Properties predicted by machine learning

Within ML-r2SCAN, a film of RePt on amorphous HfO2, with 7 interfacial O atoms per nm² (remark: a learned potential made the glass; this method failed a lab check) is found to have a metal gate effective work function of 5.8 eV. Within ML-r2SCAN, a film of AlW on amorphous SiO2 (remark: a learned potential made the glass; this method failed a lab check) is found to have a metal gate effective work function of 4.0 eV. Within ML-r2SCAN, crystalline Mo3ScN4 on amorphous ZrO2 (remark: a learned potential made the glass; this method failed a lab check) is found to have a metal gate effective work function of 3.7 eV. Within ML-r2SCAN, a film of Os3Ba on amorphous Al2O3 (remark: a learned potential made the glass; this method failed a lab check) is found to have a metal gate effective work function of 3.3 eV.